Machine-learning estimates, not calculations

MgAu(100) grown on RuAl2(111) / ML-predicted r²SCAN+rVV10 (remark: this method failed a lab check: work of separation) / work of separation (WoS): 2.85 J m-2
Fm-3m Ni(111) on Pa-3 RuSe2(100) / ML-predicted r²SCAN+rVV10 (remark: this method failed a lab check: work of separation) / work of separation (WoS): 2.39 J m-2